formula, symmetry, system, theory, remark, result
Ru6Ga10Y3La, P4mm, -, ML-DFT-r2SCAN, -, ωp 2.49 eV
In0.8125Ga0.1875As/AlSb on In0.25Ga0.75As(001), -, -, ML-HSE06 + spin-orbit coupling, this method failed a lab check, CBM of the second layer relative to the first layer 0.77 eV
Pd4V2ZrAs4, P2_1/m, -, ML-DFT-r2SCAN, -, shear modulus 50 GPa
NaKS, Pnma, fluorine dopant on a sulfur site (FS), ML-DFT-HSE06, further charges may be stable, (0/1+) CTL above the VBM 3.05 eV
Am2InSbO7, R3, -, ML-DFT-r2SCAN, without LO-TO splitting, highest Γ-point phonon frequency 668 cm-1
AlAuMn, P4/mmm, -, ML-DFT-r2SCAN, -, incompressibility 114 GPa
Hf3Rh5/ZnTe (110), -, -, ML-DFT-r2SCAN, -, interface energy E_int 0.93 J/m2
Si2CN4, Aea2, nickel dopant on a silicon site (NiSi), ML-r2SCAN with HSE06 band edges, further charges may be stable, (1-/0) CTL above the VBM 1.54 eV
AlInN2, I-42d, nitrogen-on-indium antisite (NIn), ML-DFT-HSE06, further charges may be stable, (1-/0) CTL above the VBM 2.24 eV
SnSc2FeO6, P1, -, ML-r2SCAN+U, without LO-TO splitting, highest Γ-point phonon frequency 643 cm-1
Ho28Cd3As7Se25, P-62m, -, ML-DFT-r2SCAN, -, ωp 2.40 eV
(001) Pt4Pd5Rh surface, C2/m, -, ML-DFT-r2SCAN, -, work function φ 4.97 eV